Task: estimate the ML-r2SCAN result for Mg<sub>2</sub>LaCr<sub>3</sub>Se<sub>8</sub> (#166).
Answer: cohesive energy 3.96 eV per atom

Task: estimate the ML-r2SCAN result for Na6ZnSi2 (C2/m).
Answer: cohesive energy 1.92 eV per atom